ML-r2SCAN+rVV10 predicts that the silver–aluminum anti-site defect pair in Sc3Al2AgBi2Se5 (Cm) (charge: 0) has an energy required to interchange two atoms on nearby lattice sites of 1.28 eV.
ML-r²SCAN predicts that the silicon–niobium anti-site defect pair in ruthenium niobium silicide (Ru2NbSi) (Fm-3m) (charge: 0) has an energy required to interchange two atoms on nearby lattice sites of 0.40 eV.
ML-r²SCAN predicts that the uranium–copper anti-site defect pair in uranium copper selenide (UCu3Se4) (I-42m) (charge: 0) has an energy required to interchange two atoms on nearby lattice sites of 2.18 eV.
ML-r²SCAN predicts that B and P on each other's sites in LaB2P2 (I4/mmm) (charge: 0) has an energy required to interchange two atoms on nearby lattice sites of 2.63 eV.
ML-r²SCAN predicts that the boron–molybdenum anti-site defect pair in titanium vanadium molybdenum boride (Ti3V2MoB12) (P42/nmc) (charge: 0) has an energy required to interchange two atoms on nearby lattice sites of 5.98 eV.
ML-r2SCAN+rVV10 gives the aluminum–sulfur anti-site defect pair in zirconium aluminum sulfide (Zr4Al2S) (R-3m) (charge: 0) an energy required to interchange two atoms on nearby lattice sites of 1.09 eV.
ML-r²SCAN predicts that the niobium–silicon anti-site defect pair in Nb3Si2B2 (Immm) (charge: 0) has an energy required to interchange two atoms on nearby lattice sites of 3.83 eV.
ML-r²SCAN predicts that the tin–magnesium anti-site defect pair in tetragonal inverse spinel Mg2SnO4 (charge: 0) has an energy required to interchange two atoms on nearby lattice sites of 1.19 eV.
ML-r²SCAN predicts that the rhodium–silicon anti-site defect pair in praseodymium rhodium silicide (PrRhSi) (I41md) (charge: 0) has an energy required to interchange two atoms on nearby lattice sites of 1.46 eV.
ML-r²SCAN predicts that the copper–niobium anti-site defect pair in copper niobium telluride (Cu3NbTe4) (P-1) (charge: 0) has an energy required to interchange two atoms on nearby lattice sites of 2.22 eV.
ML-r²SCAN predicts that the chromium–aluminum anti-site defect pair in intermetallic Ti20CrAl11 (P4/mmm) (charge: 0) has an energy required to interchange two atoms on nearby lattice sites of 0.12 eV.
ML-r2SCAN+U gives Cr and Sb on each other's sites in Ca2CrSbO6 (P-42m) (charge: 0) an energy required to interchange two atoms on nearby lattice sites of 0.94 eV.